ML estimates for possibly hypothetical materials (not calculations):

tin ditelluride (space group P4/nmm); ML-HSE06; predicted Eg 0.00 eV
HfIrPdGa (space group F-43m), neutral Ga vacancy defect (v_Ga), gallium-rich environment; ML-r²SCAN; formation enthalpy 1.56 eV
hexagonal Nd(0001) contact on cubic RbCl(100), coincidence cell 2; ML-r2SCAN+rVV10 with HSE06 band edges (remark: this method failed a lab check; 4f levels left out); electron injection barrier 0.77 eV
junction between GaN and In0.25Al0.4375Ga0.3125N, (0001) orientation, at the in-plane lattice constant of Al0.0625Ga0.9375N; ML-HSE06+SOC (remark: this method failed a lab check); VBO (first layer − the second layer) 0.01 eV